Rough figures, taken from calculations and perturbed at random.

In the case of Au migration by the interstitial mechanism in GaN (P63mc, wurtzite, charge +1), the upper-bound estimate of the three-dimensional migration energy barrier from approximate r2SCAN is about 1.7 eV.
Next is GaAsSb (Sb fraction 0.5)/InAlSb (In fraction 0.375) on a (001) InAs substrate, where approximate HSE06 with spin–orbit coupling puts the VBM of GaAs0.5Sb0.5 relative to In0.375Al0.625Sb at about 0.00 eV.
At the approximate HSE06 level, the change in the band offsets of Si0.5Ge0.5 relative to Ge for the Si0.5Ge0.5/Ge(001) interface containing O interstitials (1.55×10¹⁴/cm²) (remark: the alloy is an ordered stand-in) is 0.05 eV.
Our approximate r²SCAN+rVV10 estimate of the unrelaxed work of adhesion for single-layer SnSe/Tl(0001) is 0.8 J/m².
Using approximate r²SCAN with HSE06 band edges, we find that the n-type Schottky barrier height for AlP(001) with a Nb overlayer (remark: this method failed a lab check: a barrier's change between two contacts on one III–V crystal; this method failed a lab check: a barrier's change between two nitrides or other such compounds on Si or Ge) is 0.84 eV.
The approximate HSE06 prediction for the (+1/0) charge transition level above the VBM of B on Ga's site next to Se on As's site in zinc-blende GaAs (F-43m) (remark: at or just beyond a band edge in HSE06) is about 1.6 eV.
For the CBM of In0.5Al0.5P relative to In0.5Ga0.5P of the In0.5Al0.5P/In0.5Ga0.5P(001) heterojunction, approximate r2SCAN yields about 0.34 eV.
Within the approximate HSE06 approximation, the segregation energy E_seg from the AlAs interior for In in place of Al or Ga at the interface of AlAs on GaAs(001) (1.56×10¹⁴ per cm²) takes the value about 0.0 eV.
Method: approximate r2SCAN; property: interface segregation energy E_seg with respect to bulk Si; structure: Cl as an interstitial at the interface of GaP on Si(001) (1.69×10¹⁴ per cm²); value: -0.1 eV.
Q: What is the approximate HSE06 (-2/-3) charge transition level below the CBM for the complex formed by substitutional lutetium on the hafnium site and the oxygen vacancy in monoclinic HfO2 (P21/c, monoclinic) (remark: at or just beyond a band edge in HSE06)? A: -0.2 eV.
Approximate r2SCAN activation energy of diffusion for diffusion of copper-site manganese via copper vacancies in Cu (Fm-3m, cubic, fcc): 2.0 eV.
Checked the approximate r2SCAN association energy ((P_Si–Sb_Si) (q = +2) from P_Si (q = +1) + Sb_Si (q = +1), isolated defects minus complex) for the complex formed by substitutional phosphorus on the silicon site and substitutional antimony on the silicon site in zinc-blende SiGe (ordered alloy phase) (remark: P_Si(+1) can rearrange into a lower defect) and got -0.23 eV.
For the metastable (+2/+1) charge transition level below the CBM for the complex formed by an oxygen-on-nitrogen antisite and an oxygen-on-nitrogen antisite in Si2N2O (Cmc21, orthorhombic), the approximate HSE06 value is 2.5 eV.
Based on approximate r2SCAN, the CBM of GaAs relative to Ge for the GaAs/Ge(110) interface is estimated at about 0.01 eV.
Here the metastable (+2/+1) charge transition level below the CBM for the complex formed by a substitutional arsenic atom and a substitutional arsenic atom in diamond (C) is given by approximate HSE06 as 1.9 eV.
The migration energy (E_m) parallel to [0 1 0] that approximate r2SCAN assigns to bromine hopping between interstitial positions in Al2O3 (aluminum oxide) (C2/m, monoclinic, θ-phase, q = +1) is about 0.29 eV.
Method: approximate HSE06; property: association energy (neutral pair from neutral constituents, isolated defects minus complex); structure: the complex formed by substitutional nitrogen on the arsenic site and substitutional sulfur on the arsenic site in zinc-blende GaAs; value: -0.02 eV.
Approximate HSE06 association energy (Fermi energy at the conduction band edge, isolated defects minus complex) for the complex formed by substitutional arsenic on the silicon site and substitutional titanium on the silicon site in 4H-SiC: 0.3 eV.
